## Ge(001)–TaAl3 interface
ML-r2SCAN meta-GGA results
interface energy E_int: 1.23 J m-2

## a-Si30.1Sc6.6O49.3N13.9
ML-r2SCAN meta-GGA results
remark: a learned potential made the glass
ΔE_form: -2.56 eV per atom

## SrZr2CN2 (space group P-3m1)
ML-r2SCAN meta-GGA results
predicted bandgap energy: 0.00 eV

## Cs2SbBr6 (space group Fm-3m)
ML-r²SCAN+rVV10 results
ΔH_f: -1.32 eV per atom

## diamond(110)–NbRh3 interface
ML-r2SCAN meta-GGA results
interface energy E_int: 4.29 J m-2

## Ru (space group Fm-3m), dilute Ga solute
ML-r2SCAN meta-GGA results
enthalpy of dissolution of the solute from its elemental form: -0.33 eV

## Zr3GeO8 (space group P-43m), (110) slab
ML-r2SCAN meta-GGA results
E_vac − E_VBM: 6.70 eV

## KYb(CO3)2 (space group C2/c), (100) surface
ML-r²SCAN+U results
surface energy σ: 0.41 J m-2

## In0.375Ga0.625As0.5Sb0.5–AlSb0.625As0.375 heterointerface, pseudomorphic on In0.8125Ga0.1875As(001)
ML-HSE06 + spin-orbit coupling results
remark: this method failed a lab check
conduction band lineup (AlAs0.375Sb0.625 measured from In0.375Ga0.625As0.5Sb0.5): 0.69 eV

## YTaSeO6 (space group C2), V_Se^0 center, in the selenium-rich limit
ML-r²SCAN+U results
energy of formation: 4.92 eV

## Ni(111) on CaWO4(112)
ML-r²SCAN+rVV10 with HSE06 band edges results
n-type SBH: 1.42 eV

## Ta5V4GaSiN2 (space group I-4m2)
ML-r2SCAN meta-GGA results
predicted bandgap energy: 0.00 eV

## C3H10NI (space group P21/m)
ML-HSE06 hybrid DFT results
predicted bandgap energy: 5.75 eV

## Ge0.90625Si0.09375–Ge0.1875Si0.8125 heterointerface, pseudomorphic on GaAs(001)
ML-HSE06 + spin-orbit coupling results
remark: this method failed a lab check
conduction band lineup (Si0.8125Ge0.1875 measured from Si0.09375Ge0.90625): -0.58 eV

## amorphous Hf75Y20Ni5 oxide
ML-r2SCAN meta-GGA results
remark: a learned potential made the glass
total dielectric constant (electronic + ionic): 19.4

## H11C13N4 (space group P21/c)
ML-r²SCAN+rVV10 results
predicted bandgap energy: 2.25 eV